Task: estimate the ML-r2SCAN+rVV10 result for Rb2WO3F4 (Cmc21, orthorhombic).
Answer: hole mass 22.4 m_e

Q: What does ML-HSE give for Ni3CuCo7LaO18 (C2/m, monoclinic)?
A: The hole mass is 2.85 m_e.

Q: What does ML-r²SCAN give for InCsO2 (R-3m, rhombohedral)?
A: The hole mass is 2.35 m_e.

Task: estimate the ML-r2SCAN+rVV10 result for BaMgO2 (Pmc21, orthorhombic).
Answer: hole mass 2.58 m_e

Q: What does ML-r²SCAN give for Al8Ag7LiO16 (P1, triclinic)?
A: The hole mass is 6.6 m_e.

Task: estimate the ML-r2SCAN+rVV10, averaged at 300 K result for BiCaO2Cl (Cmcm, orthorhombic).
Answer: mean hole mass 2.17 mₑ

Q: What does ML-r2SCAN+rVV10 give for Si13H11NO5 (P-1, triclinic)?
A: The hole mass is 2.22 m_e.

Task: estimate the ML-r2SCAN+rVV10 result for PuNaH2Br8 (P-1, triclinic).
Answer: hole mass 4.8 m_e